According to ML-r2SCAN+rVV10, bilayer SeH (remark: this method failed a lab check) has an interlayer separation energy of 0.274 J m-2.
At the ML-DFT (r2SCAN) level, Cu3Fe3O (Fd-3m) (remark: without LO-TO splitting) shows an ω_max(Γ) of 515 cm-1.
According to ML-r2SCAN with HSE06 band edges, a P interstitial in Al2K3Li2NaP4 (P4/mmm) (remark: further charges may be stable) has a transition level ε(+1/0) measured from the VBM of 0.72 eV.
According to ML-DFT (r2SCAN), GaZr2Sc (P4/mmm) has a G of 45.5 GPa.
According to ML-hybrid DFT (HSE06), Mg on Cu's site in Cu2CdSnSe3S (Cm) (remark: further charges may be stable) has a transition level ε(+1/0) measured from the VBM of 0.72 eV.
According to ML-DFT-PBEsol, C10H9Mo2N3O8 (P-1) has a predicted Eg of 2.23 eV.
At the ML-r2SCAN with HSE06 band edges level, a Co monovacancy in Bi2Co3Ge5Lu6O35Y9 (P-1) (at the chemical potential limit most favorable to the defect) (remark: further charges may be stable) shows a formation energy for EF in the middle of the band gap of 0.25 eV.
At the ML-DFT (r2SCAN) level, Sc3Cu2Rh2 (Immm) shows a G of 42.9 GPa.
At the ML-r2SCAN+rVV10 level, NbN(100)/single-layer HfSe2 shows an unrelaxed interfacial cleavage energy of 1.27 J m-2.
At the ML-r2SCAN+U+rVV10 level, AsBa4Fe7NaO17 (P-1) shows a ΔEf of -2.07 eV per atom.
According to an ML model of a dielectric-dependent hybrid + spin-orbit coupling, the β-Ga2O3/β-AlGaO3 heterojunction, (010) orientation, at the in-plane lattice constant of β-Sc2O3 (remark: this method failed a lab check) has a valence-band offset (β-Ga2O3 minus β-AlGaO3) of 0.02 eV.
At the ML-DFT (r2SCAN) level, amorphous Ta53Zr47 oxide (remark: a learned potential made the glass) shows an ε(0) of 21.0.
At the ML-r2SCAN on a learned potential's paths level, Sn migration by the interstitial mechanism in SnZn (Pm-3m) (path: the easiest) shows a migration energy barrier of 0.02 eV.
According to ML-hybrid DFT (HSE06), a Mg substitutional on In in Al2In2PSb3 (Imm2) (remark: further charges may be stable) has a transition level ε(0/-1) measured from the VBM of 0.03 eV.
According to ML-DFT-PBEsol, B4MgTi (P6/mmm) has a compression modulus of 189 GPa.
According to ML-DFT (r2SCAN), the LaW2(1 0 0) surface (Fd-3m) has a specific surface energy of 1.58 J m-2.
According to ML-DFT (r2SCAN), IrPtRuTa3 (R3m) has a compression modulus of 276 GPa.
At the ML-r2SCAN+rVV10 level, F-43m GaAs(110) on R-3m Sr2NF(10-14) (remark: this method failed a lab check) shows a work of interfacial separation of 0.83 J m-2.
At the ML-r2SCAN+rVV10 with HSE06 band edges level, the AlWO4(20-1) [C2/m]/Ca2Ge(100) [Pnma] heterointerface shows a valence-band offset (AlWO4 minus Ca2Ge) of -2.07 eV.
At the ML model of the study of adsorption in HSE06+D4 (starting from r2SCAN's structures) level, the AgP2Zn(0 0 1) surface (P4mm) shows a ΔE_H* (HSE06+D4) of -0.01 eV.
At the ML-DFT (r2SCAN) level, V3B2 (P31m) shows a predicted Eg of 0.00 eV.
At the ML-r2SCAN+U and HSE06 level, Fe2I8Pb (C2/m) shows a clamped-ion dielectric permittivity ε(∞) of 4.87.
According to ML-DFT (r2SCAN), AuCaCuGa2 (I-4m2) has a plasma energy of 6.42 eV.
At the ML-DFT (r2SCAN) level, Ba3NbO6Rb (R-3c) shows a predicted Eg of 3.61 eV.